# ML estimates for real and hypothetical materials

## Ga0.8125In0.1875As/AlSb0.6875As0.3125, (001) orientation, at the in-plane lattice constant of InP
ML-HSE06+SOC results
remark: this method failed a lab check
electron barrier from the first layer into the second: 0.78 eV

## AlP0.5As0.5/Al0.9375Ga0.0625As0.625P0.375, (001) orientation, at the in-plane lattice constant of InP
ML-HSE06+SOC results
remark: this method failed a lab check
electron barrier from the first layer into the second: 0.07 eV

## In0.1875Al0.125Ga0.6875As0.875Sb0.125/Al0.6875In0.3125As, (001) orientation, at the in-plane lattice constant of AlP
ML-HSE06+SOC results
remark: this method failed a lab check
electron barrier from the first layer into the second: -0.13 eV

## Al0.75Ga0.25As0.875P0.125/GaP0.3125As0.6875, (110) orientation, at the in-plane lattice constant of GaAs
ML-HSE06+SOC results
remark: this method failed a lab check
electron barrier from the first layer into the second: -0.08 eV

## Hg0.6875Zn0.3125Se/GaP on Zn0.625Cd0.375Se(001)
ML-HSE06+SOC results
remark: this method failed a lab check
electron barrier from the first layer into the second: 1.00 eV

## Mg0.5625Zn0.4375Se/In0.3125Al0.6875As0.25Sb0.75, (110) orientation, at the in-plane lattice constant of InP
ML-HSE06+SOC results
remark: this method failed a lab check
electron barrier from the first layer into the second: 0.21 eV

## Sn0.125Ge0.875/GaAs0.75P0.125Sb0.125, (110) orientation, at the in-plane lattice constant of Ge
ML-HSE06+SOC results
remark: this method failed a lab check
electron barrier from the first layer into the second: 0.26 eV

## GaAs/In0.5Al0.5P on InAs0.6875P0.3125(001)
ML-HSE06+SOC results
remark: this method failed a lab check
electron barrier from the first layer into the second: 0.48 eV

## Ga0.4375Al0.5625Sb/AlSb0.6875As0.3125, (001) orientation, at the in-plane lattice constant of InP
ML-HSE06+SOC results
remark: this method failed a lab check
electron barrier from the first layer into the second: -0.05 eV

## Ga0.8125In0.1875As/CdSe0.375S0.625, (001) orientation, at the in-plane lattice constant of GaAs
ML-HSE06+SOC results
remark: this method failed a lab check
electron barrier from the first layer into the second: -0.39 eV

## GaSb/In0.25Al0.75As0.5625Sb0.4375, (001) orientation, at the in-plane lattice constant of GaSb
ML-HSE06+SOC results
remark: this method failed a lab check
electron barrier from the first layer into the second: 0.19 eV

## Al0.6875In0.3125N/Zn0.8125Cd0.1875O, (0001) orientation, at the in-plane lattice constant of ZnO
ML-HSE06+SOC results
remark: this method failed a lab check
electron barrier from the first layer into the second: -0.66 eV